Machine-learning estimates, not calculations

1. HfO2 (space group Pca21), interstitial Li atom immediately neighbouring N on the O sublattice: ML-predicted HSE06 stabilization energy of the pair in N_O(+5) + Li_i(+1) → N_O–Li_i(+6) -0.22 eV
2. wurtzite GaN (space group P63mc), F on N's site next to interstitial Cu: ML-estimated HSE06 binding energy (positive if they attract) (F_N(+2) + Cu_i(+1) → F_N–Cu_i(+3)) -0.84 eV